Surrogate-model predictions

When Pm-3m LuMg(100) on R-3m LiRhO2(10-14) is calculated with ML-r2SCAN+rVV10 (remark: this method failed a lab check: work of separation), the separation work is 4.1 J/m2. When Pbcn Mo2C(101) on P63/mmc Hf2S(10-10) is calculated with ML-r2SCAN+rVV10, the separation work is 3.6 J/m2. We ran ML-r2SCAN+rVV10 on an Ag2F (10-10)/V (100) junction and found that its separation work is 3.7 J/m2. We ran ML-r2SCAN+rVV10 on a CsPbCl3 (110)/Si (110) junction and found that its separation work is 0.7 J/m2. We ran ML-r2SCAN+rVV10 on a LaGa2 (10-12)/Ge (100) junction (remark: this method failed a lab check: work of separation) and found that its separation work is 2.1 J/m2. When a VH2 (111)/LaPb3 (111) junction is calculated with ML-r2SCAN+rVV10, the separation work is 1.3 J/m2. We ran ML-r2SCAN+rVV10 on a hexagonal La (0001)/Ti2O3 (11-20) junction and found that its separation work is 1.9 J/m2. When a Nb4O5 (100)/Cu (110) junction is calculated with ML-r2SCAN+rVV10, the separation work is 2.7 J/m2.